# Values estimated by a neural network for real and hypothetical materials

Ti3Mn2ZnN5 (Cm)
functional: ML-r2SCAN
estimated energy band gap: 0.0 eV

VFeCoSi (F-43m)
functional: ML-r2SCAN
plasma frequency: 1.9 eV